Crystal, Theory, Ionization energy [eV]
(010) perovskite GdInO₃ surface, ML-r²SCAN, 5.8